Bi<sub>2</sub>H<sub>18</sub>C<sub>5</sub>Se<sub>5</sub>N<sub>4</sub>O<sub>16</sub> in P4/mmm / ML-r2SCAN+rVV10 / elastic tensor component C<sub>11</sub>: 62 GPa
Mg4Pt2Zn in R-3m / ML-r²SCAN / elastic tensor component C<sub>11</sub>: 128 GPa
HoRh2GeP in I4mm / ML-r²SCAN / elastic tensor component C<sub>11</sub>: 246 GPa
Nb<sub>5</sub>Se<sub>8</sub>Tl in C2/m / ML-r²SCAN / elastic tensor component C<sub>11</sub>: 107 GPa
Mo<sub>2</sub>PtTa<sub>3</sub> in P4/mmm / ML-r²SCAN / elastic tensor component C<sub>11</sub>: 383 GPa
CPbZr<sub>3</sub> in Pm-3m / ML-r²SCAN / elastic tensor component C<sub>11</sub>: 223 GPa
Bi<sub>2</sub>SSe<sub>2</sub> in P2<sub>1</sub>/m / ML-r2SCAN+rVV10 / elastic tensor component C<sub>11</sub>: 54 GPa
NNi<sub>6</sub>W<sub>6</sub> in Fd-3m / ML-r²SCAN / elastic tensor component C<sub>11</sub>: 516 GPa